Estimates, from a fitted model

For each compound: ML-estimated Debye θ [K]; ML-estimated melting point [K]; ML-estimated formation enthalpy [eV atom⁻¹]; ML-estimated incompressibility [GPa]
La3Rh13Co4 | 302, 1700, -0.25, 160
CuRhTa | 327, 1700, -0.31, 210
Mg0.92Pt4P7.4Sn4.6 | 279, 1200, -0.47, 110
Ni2SAs2 | 317, 1100, -0.38, 110
SrAgCa | 183, 860, -0.22, 26
CuSrGe | 264, 1200, -0.44, 57
Ga2Na | 267, 750, -0.16, 40
Ba0.85Ir3.92Rh0.08As12 | 309, 1700, -0.55, 140
Ir2Rh5As (Pbam) | 338, 1800, -0.14, 260
SrGe3Au | 258, 1100, -0.41, 76
Mn3Sc3Si5Zn7 | 437, 1300, -0.42, 100
Pt5Cd2O6 | 277, 1500, -0.71, 210
In0.06CoGe0.94 | 447, 1300, -0.20, 160
Er0.546P1.274Ni21B6 | 438, 1500, -0.31, 220
Ti7.17Co0.83B2 | 501, 1700, -0.40, 150
Re0.94Fe0.06 | 401, 3000, -0.03, 370